hexagonal BHf₃Sc₅ in P6₃/mcm, hexagonal, (112̄2)-oriented surface
functional: ML-DFT (r2SCAN)
workfunction: 3.44 eV